Task: estimate the ML-r2SCAN result for ScPt4 [Imma].
Answer: density of states at the Fermi level 0.707 per eV per atom

Task: estimate the ML-r2SCAN result for a neutral titanium vacancy defect (Vac_Ti) in RaTi4O9 [Pmmn, no. 59] (Ti-rich).
Answer: total moment difference (final − initial) 1.65 μ_B

Task: estimate the ML-r2SCAN+rVV10 result for Ba2Sr2Zn3Bi8Au [I4mm, no. 107].
Answer: single-crystal elastic constant C12 35 GPa

Q: What does ML-r2SCAN give for ZnAu2F8 [Ama2, no. 40]?
A: The highest infrared intensity among the vibrational modes is 488 km/mol.